Learned estimates of DFT results for real and hypothetical materials (not first-principles results):

C$_{26}$H$_{34}$N$_{4}$O$_{10}$ (P$\bar{1}$, triclinic) | ML-r2SCAN+rVV10 | hole DOS mass m$_{dh}$ 9.6 mₑ